# Approximate values from a learned model for materials that may not exist

Within ML-DFT (r2SCAN), the (001) surface of NaCa2YO4 (I-42m) (from the bulk band edges) is found to have an ionization energy of 4.3 eV. Within ML-hybrid DFT (HSE06), the HgSb2F12(011) surface (P-1) (from the bulk band edges) is found to have an ionization energy of 11.8 eV. The (01-12) surface of Cs4BaI6 (R-3c) (from the bulk band edges) was studied in ML-DFT (r2SCAN), where its ionization energy equals 5.4 eV. the Ca2YTaN4(110) surface (Imma) (from the bulk band edges) was studied in ML-hybrid DFT (HSE06), where its ionization energy equals 3.4 eV. Within ML-hybrid DFT (HSE06), the Ba4SnTi2O10(201) surface (Pnma) (from the bulk band edges) is found to have an ionization energy of 5.9 eV. The (103) surface of BaTa2Ag3F15 (I41/a) (from the bulk band edges) was studied in ML-DFT (r2SCAN), where its ionization energy equals 6.9 eV. the PtP2O6(100) surface (Pc) (from the bulk band edges) was studied in ML-hybrid DFT (HSE06), where its ionization energy equals 8.5 eV. Within ML-hybrid DFT (HSE06), the (110) surface of Ga2Si2O7 (Fd-3m) (from the bulk band edges) is found to have an ionization energy of 8.2 eV. the Mg6TiO8(-221) surface (P1) (from the bulk band edges) was studied in ML-hybrid DFT (HSE06), where its ionization energy equals 6.8 eV. Within ML-DFT (r2SCAN), the ZnSi(PO4)2(11-2) surface (C2/m) (from the bulk band edges) is found to have an ionization energy of 8.5 eV. Within ML-hybrid DFT (HSE06), the La3YZn2O8(100) surface (Pmmm) (from the bulk band edges) is found to have an ionization energy of 5.4 eV. the Ba2YSbO6(11-20) surface (R-3) (from the bulk band edges) was studied in ML-hybrid DFT (HSE06), where its ionization energy equals 7.0 eV. the MgZnPN3(010) surface (Cc) (from the bulk band edges) was studied in ML-DFT (r2SCAN), where its ionization energy equals 5.5 eV. the Cu2Cd3P10(11-20) surface (R3m) (from the bulk band edges) was studied in ML-hybrid DFT (HSE06), where its ionization energy equals 5.4 eV. Within ML-DFT (r2SCAN), the NaAg2Fe5S9(001) surface (P21) (from the bulk band edges) is found to have an ionization energy of 5.9 eV. Within ML-hybrid DFT (HSE06), the Ho2TeS2(011) surface (Immm) (from the bulk band edges) (remark: 4f levels left out) is found to have an ionization energy of 6.2 eV.